# Approximate values from a learned model for materials that may not exist (not calculations)

When glassy Si₁₆.₈Y₁₃.₅Al₁₁.₈O₃₀.₇N₂₇.₂ is calculated with ML-r²SCAN+rVV10 (remark: a learned potential made the glass), the Young's modulus is 142 GPa.
We ran ML-r²SCAN on melt-quenched amorphous Ni-W-Al (21 at.% W and 14 at.% Al, balance Ni) (remark: a learned potential made the glass; the modulus is about 15% above a fully relaxed glass's) and found that its Young's modulus is 153 GPa.
When amorphous Ti59Ta21Al20 oxide is calculated with ML-r²SCAN+rVV10 (remark: a learned potential made the glass), the Young's modulus is 119 GPa.
We ran ML-r²SCAN+rVV10 on glassy zinc indium silicon gallium oxide (Zn₀.₅₉In₀.₂₈Si₀.₀₇Ga₀.₀₆O₁.₂₄) (remark: a learned potential made the glass) and found that its Young's modulus is 96 GPa.
We ran ML-r²SCAN+rVV10 on glassy Sb-Ge-Te-Se (19 at.% Ge, 16 at.% Te and 10 at.% Se, balance Sb) (remark: a learned potential made the glass) and found that its Young's modulus is 30.9 GPa.
When amorphous Ge12S51Se37 is calculated with ML-r²SCAN+rVV10 (remark: a learned potential made the glass), the Young's modulus is 11.0 GPa.
When melt-quenched amorphous Fe-Si-Nb-B (19 at.% Si, 8 at.% Nb and 7 at.% B, balance Fe) is calculated with ML-r²SCAN (remark: a learned potential made the glass; the modulus is about 15% above a fully relaxed glass's), the Young's modulus is 161 GPa.
When glassy Te-In-Sb-Ge (31 at.% In, 16 at.% Sb and 5 at.% Ge, balance Te) is calculated with ML-r²SCAN+rVV10 (remark: a learned potential made the glass), the Young's modulus is 27.7 GPa.